Estimates from a network trained on simulations for materials that may not exist

TiAl2 deposited on AlGaN2 (0001)
functional: ML-r²SCAN with HSE06 band edges
remark: this method failed a lab check
φ_Bn: 1.24 eV

NiGe deposited on AlN (000-1)
functional: ML-r²SCAN with HSE06 band edges
remark: this method failed a lab check
φ_Bn: 2.68 eV

TaAl3 deposited on Ge (111)
functional: ML-r²SCAN with HSE06 band edges
remark: this method failed a lab check
φ_Bn: 0.60 eV

Mo2C deposited on GaN (10-10)
functional: ML-r²SCAN with HSE06 band edges
remark: this method failed a lab check
φ_Bn: 0.89 eV

HfNi2Ga deposited on CdS (10-10)
functional: ML-r²SCAN with HSE06 band edges
remark: this method failed a lab check
φ_Bn: 0.09 eV

Ir2P on ZnSe(110)
functional: ML-r²SCAN with HSE06 band edges
remark: this method failed a lab check
φ_Bn: 1.03 eV

HfNi2Ga on Si(111)
functional: ML-r²SCAN with HSE06 band edges
remark: this method failed a lab check
φ_Bn: 0.43 eV

ZrH deposited on AlGaN2 (000-1)
functional: ML-r²SCAN with HSE06 band edges
remark: this method failed a lab check
φ_Bn: 1.45 eV